Machine-learning estimates, not calculations

crystal & method & remark & result \\
\hline
Ba₃As₂O₈(0001) on Na₃As(10-10) & surrogate r2SCAN+rVV10 & - & work per unit area to separate the interface into two free surfaces 0.6 J/m^2 \\
YGe(111) on PdGe(011) & surrogate r2SCAN+rVV10 & - & work per unit area to separate the interface into two free surfaces 1.82 J/m^2 \\
YCu₅(11-21) on Th(100) & surrogate r2SCAN+rVV10 & - & work per unit area to separate the interface into two free surfaces 2.6 J/m^2 \\
P-3m1 BaMg2Bi2(0001) on Pnma SrCaSi(001) & surrogate r2SCAN+rVV10 & - & work per unit area to separate the interface into two free surfaces 1.33 J/m^2 \\
interface between Mo(110) and YVO₄(110) (zircon structure) & surrogate r2SCAN+rVV10 & this method failed a lab check: a work of adhesion's change between two substrates & reversible work per unit area to separate the interface into two free surfaces 1.72 J/m^2 \\
interface between Ag(111) and Ga-terminated Ti₂GaC(0001) (211 MAX structure) & surrogate r2SCAN+rVV10 & this method has passed no lab check, and failed one on pairs that react & reversible work per unit area to separate the interface into two free surfaces 2.14 J/m^2 \\
TiSi₂(001) [Cmcm] on Al(100) & surrogate r2SCAN+rVV10 & - & work per unit area to separate the interface into two free surfaces 2.38 J/m^2 \\
interface between V(110) and HfO₂(110) (polar orthorhombic hafnia structure) & surrogate r2SCAN+rVV10 & this method failed a lab check: a work of adhesion's change between two substrates & reversible work per unit area to separate the interface into two free surfaces 2.58 J/m^2 \\
Co(0001) on Li2O(110) (antifluorite structure) & surrogate r2SCAN+rVV10 & this method failed a lab check: a work of adhesion's change between two substrates & reversible work per unit area to separate the interface into two free surfaces 1.31 J/m^2 \\
WC(10-10) on β-W(110) & surrogate r2SCAN+rVV10 & - & work per unit area to separate the interface into two free surfaces 5.63 J/m^2 \\
TiTc(100) on hexagonal C(0001) & surrogate r2SCAN+rVV10 & - & work per unit area to separate the interface into two free surfaces 1.66 J/m^2 \\
R-3m PdCoO2(0001) on Pm-3m TmIn3(111) & surrogate r2SCAN+rVV10 & - & work per unit area to separate the interface into two free surfaces 4.03 J/m^2 \\
I4/mcm Ni2B(101) on P-3m1 CaZn2As2(10-11) & surrogate r2SCAN+rVV10 & this method failed a lab check: work of separation & work per unit area to separate the interface into two free surfaces 2.11 J/m^2 \\
interface between Ag(001) and ZnAl₂O₄(001) (spinel structure) & surrogate r2SCAN+rVV10 & this method failed a lab check: a work of adhesion's change between two substrates & reversible work per unit area to separate the interface into two free surfaces 0.81 J/m^2 \\
YP(100) on Mn₂Au(001) & surrogate r2SCAN+rVV10 & - & work per unit area to separate the interface into two free surfaces 1.86 J/m^2 \\
interface between Pt(111) and LaPO₄(010) (monazite structure) & surrogate r2SCAN+rVV10 & this method failed a lab check: a work of adhesion's change between two substrates & reversible work per unit area to separate the interface into two free surfaces 0.7 J/m^2 \\
TaSe₃(10-2) on AuZn(100) & surrogate r2SCAN+rVV10 & - & work per unit area to separate the interface into two free surfaces 1.26 J/m^2 \\
Ca₃PN(110) on cubic GaN(100) & surrogate r2SCAN+rVV10 & - & work per unit area to separate the interface into two free surfaces 2.8 J/m^2 \\
Fm-3m Pd(110) on P63/mcm Hf5Si3(10-10) & surrogate r2SCAN+rVV10 & - & work per unit area to separate the interface into two free surfaces 5.41 J/m^2 \\
interface between Fe(110) and CaSnO₃(001) (orthorhombic perovskite structure) & surrogate r2SCAN+rVV10 & this method failed a lab check: a work of adhesion's change between two substrates & reversible work per unit area to separate the interface into two free surfaces 2.44 J/m^2 \\
Yb(111) on Ni₃Sn₄(001) & surrogate r2SCAN+rVV10 & - & work per unit area to separate the interface into two free surfaces 2.18 J/m^2 \\
TaSi₂(0001) on AlAs(100) & surrogate r2SCAN+rVV10 & this method failed a lab check: work of separation & work per unit area to separate the interface into two free surfaces 2.03 J/m^2 \\
NaF(100) on CdCl₂(0001) & surrogate r2SCAN+rVV10 & - & work per unit area to separate the interface into two free surfaces 0.21 J/m^2 \\
Ir₃Si(101) on HoHg(110) & surrogate r2SCAN+rVV10 & - & work per unit area to separate the interface into two free surfaces 3.63 J/m^2 \\
ZrMo₂(110) on AlSb(110) & surrogate r2SCAN+rVV10 & this method failed a lab check: work of separation & work per unit area to separate the interface into two free surfaces 2.79 J/m^2 \\
interface between Zn(0001) and WB(112) (α-MoB structure) & surrogate r2SCAN+rVV10 & this method has passed no lab check, and failed one on pairs that react & reversible work per unit area to separate the interface into two free surfaces 2.19 J/m^2 \\
TmAu(100) on Pt(110) & surrogate r2SCAN+rVV10 & - & work per unit area to separate the interface into two free surfaces 5.12 J/m^2 \\
ZrRh₃(100) on HfS₃(001) & surrogate r2SCAN+rVV10 & this method failed a lab check: work of separation & work per unit area to separate the interface into two free surfaces 2.13 J/m^2 \\
RbLuO₂(10-14) on TlErS₂(0001) & surrogate r2SCAN+rVV10 & - & work per unit area to separate the interface into two free surfaces 0.41 J/m^2 \\
Cmcm Zr3AlN(021) on P6/mmm ScB2(10-11) & surrogate r2SCAN+rVV10 & - & work per unit area to separate the interface into two free surfaces 3.57 J/m^2 \\
R3m NiS(11-20) on Im-3m W(100) & surrogate r2SCAN+rVV10 & - & work per unit area to separate the interface into two free surfaces 3.94 J/m^2 \\
AgLaOS(001) on InAs(100) & surrogate r2SCAN+rVV10 & - & work per unit area to separate the interface into two free surfaces 1.6 J/m^2 \\